Properties predicted by machine learning for possibly hypothetical materials (not simulated directly):

ML-r2SCAN gives HoTaO3 (Pa-3, cubic) (temperature: 300) a directionally averaged lattice thermal conductivity κl at 300 K for a monoisotopic composition (Peierls–Boltzmann equation, r2SCAN) of 5.6 W/(m K). ML-r2SCAN predicts that Ca3MgMo4O16 (I41/a) has a directionally averaged lattice thermal conductivity κl at 300 K for a monoisotopic composition (Peierls–Boltzmann equation, r2SCAN) of 2.07 W/(m K). ML-r2SCAN predicts that Zn2P2O7 (C2/c, monoclinic) (at 300 K) has an isotopically pure lattice thermal conductivity of 2.89 W/(m K). ML-r2SCAN predicts that Li2CaAl2V4O15 (P3m1, trigonal) (at 300 K) has an isotopically pure lattice thermal conductivity of 2.73 W/(m K). ML-r²SCAN+U+rVV10 gives NiAl2F8 (C2/c, monoclinic) (at 300 K) an isotopically pure lattice thermal conductivity of 5.1 W/(m K). ML-r2SCAN gives Sr2SnS3I2 (Pnma, orthorhombic) (at 300 K) an isotopically pure lattice thermal conductivity of 0.56 W/(m K). ML-r2SCAN predicts that CaEr3Sn3TaO14 (Imm2, orthorhombic) (temperature: 300) has a directionally averaged lattice thermal conductivity κl at 300 K for a monoisotopic composition (Peierls–Boltzmann equation, r2SCAN) of 1.93 W/(m K). ML-r2SCAN predicts that Sb2SiO5 (Cmc21, orthorhombic) (at 300 K) has an isotopically pure lattice thermal conductivity of 1.81 W/(m K). ML-r²SCAN+rVV10 gives TlGaTe2 (I-42d, tetragonal) a directionally averaged lattice thermal conductivity κl at 300 K for a monoisotopic composition (Peierls–Boltzmann equation, r2SCAN) of 0.44 W/(m K). ML-r2SCAN gives B2Se3 (Cc, monoclinic) a directionally averaged lattice thermal conductivity κl at 300 K for a monoisotopic composition (Peierls–Boltzmann equation, r2SCAN) of 23.0 W/(m K). ML-r²SCAN+U predicts that Pb7In16TiO40 (Fmm2) (at 300 K) has an isotopically pure lattice thermal conductivity of 4.5 W/(m K). ML-r2SCAN gives RaLu2O4 (Cmcm, orthorhombic) (at 300 K) an isotopically pure lattice thermal conductivity of 6.0 W/(m K).